ML-estimated point of fusion (Rb4PbSCl12): 1015 K
At 300 K, YC has an ML-estimated melting temperature T_m of 2228 K.